Machine-learning estimates, not calculations

When Pt3Sn (111)/Si-terminated W5Si3-type W5Si3 (110) is calculated with estimated r²SCAN+rVV10 (remark: this method has passed no lab check, and failed one on pairs that react), the work of separation is 2.91 J/m². When R-3m B6O(01-12) on R-3c LaAlO3(01-12) is calculated with estimated r²SCAN+rVV10, the work of separation is 2.45 J/m². We ran estimated r²SCAN+rVV10 on hexagonal SrIn2P2 (0001) covered by cubic ZrRu (111) (remark: this method failed a lab check: work of separation) and found that its work of separation is 3.32 J/m². We ran estimated r²SCAN+rVV10 on orthorhombic BaTiO3 (100) covered by rhombohedral NaTmS2 (10-14) and found that its work of separation is 1.71 J/m². When cubic PbF2 (111) covered by cubic CaSe (100) is calculated with estimated r²SCAN+rVV10, the work of separation is 0.69 J/m². When rhombohedral Ba3As2O8 (01-12) covered by cubic ZnSe (110) is calculated with estimated r²SCAN+rVV10, the work of separation is 0.91 J/m². We ran estimated r²SCAN+rVV10 on cubic ScF3 (100) covered by tetragonal LaOCl (001) and found that its work of separation is 0.59 J/m². We ran estimated r²SCAN+rVV10 on Pm-3m HfIr3(110) on Pm-3m ScPd3(100) and found that its work of separation is 4.77 J/m². We ran estimated r²SCAN+rVV10 on Ca (001)/baryte-type BaSO4 (100) (remark: this method failed a lab check: a work of adhesion's change between two substrates) and found that its work of separation is 0.97 J/m². When rhombohedral Bi (01-15) covered by cubic LaNi2 (111) is calculated with estimated r²SCAN+rVV10, the work of separation is 1.68 J/m². We ran estimated r²SCAN+rVV10 on rhombohedral YI3 (0001) covered by cubic Cu (111) (remark: this method failed a lab check: work of separation) and found that its work of separation is 0.36 J/m². We ran estimated r²SCAN+rVV10 on tetragonal NbP (103) covered by hexagonal Mo2GaC (10-12) and found that its work of separation is 2.62 J/m². When Fm-3m CaF2(111) on Cmcm BaCu4S3(010) is calculated with estimated r²SCAN+rVV10, the work of separation is 0.4 J/m². When monoclinic Nb2O5 (100) covered by trigonal CaMg2Sb2 (0001) is calculated with estimated r²SCAN+rVV10, the work of separation is 0.9 J/m². When Pnma HfSi(210) on Pnma ZrGe(010) is calculated with estimated r²SCAN+rVV10, the work of separation is 2.72 J/m². When Cmcm TaB(111) on P4/mmm FePd(001) is calculated with estimated r²SCAN+rVV10, the work of separation is 5.27 J/m². When trigonal AgScSe2 (0001) covered by orthorhombic Cu2SnTe3 (101) is calculated with estimated r²SCAN+rVV10 (remark: this method failed a lab check: work of separation), the work of separation is 1.01 J/m². When I-42d AgGaS2(101) on P4/nmm AgLaOS(001) is calculated with estimated r²SCAN+rVV10, the work of separation is 1.17 J/m². When P21/c As2S3(010) on Fm-3m RbBr(110) is calculated with estimated r²SCAN+rVV10, the work of separation is 0.23 J/m². When orthorhombic GdAlO3 (001) covered by orthorhombic ScAlO3 (001) is calculated with estimated r²SCAN+rVV10, the work of separation is 3.93 J/m². We ran estimated r²SCAN+rVV10 on orthorhombic BaH2 (001) covered by hexagonal ScTe (10-10) (remark: this method failed a lab check: work of separation) and found that its work of separation is 0.6 J/m². We ran estimated r²SCAN+rVV10 on tetragonal Ba2HfS4 (101) covered by cubic Pt (111) (remark: this method failed a lab check: work of separation) and found that its work of separation is 1.82 J/m². We ran estimated r²SCAN+rVV10 on cubic Au (100) covered by orthorhombic Pd3Te2 (021) and found that its work of separation is 1.99 J/m². When cubic Ir2P (100) covered by tetragonal TaRu (101) is calculated with estimated r²SCAN+rVV10, the work of separation is 5.88 J/m².